Machine-learning estimates, not calculations

film of orthorhombic inverse perovskite Sr₃SiO (100) on cubic MgTe₂ (110) by ML-r2SCAN+rVV10 => work of interfacial separation 1.97 J/m^2